Rough figures, taken from calculations and perturbed at random

Task: estimate the approximate HSE06 result for Sr on Hf's site next to Ta on Hf's site in monoclinic HfO2 in P21/c.
Answer: ε(-1/-2) − E_V 5.34 eV